Compound & Symmetry & Theory & Predicted electronic band gap [eV] \\
\hline
Ba$_3$Zn$_2$O$_5$ & C2, #5 & ML-HSE & 3.63 \\
Sr$_3$PdBi$_3$ & C2/m, #12 & ML-HSE & 0.00 \\
Pb$_4$SeClO$_2$F & Fdd2, #43 & ML-HSE & 2.20 \\
Co2GeAs2 & Imm2 & ML-evGW0 & 0.17 \\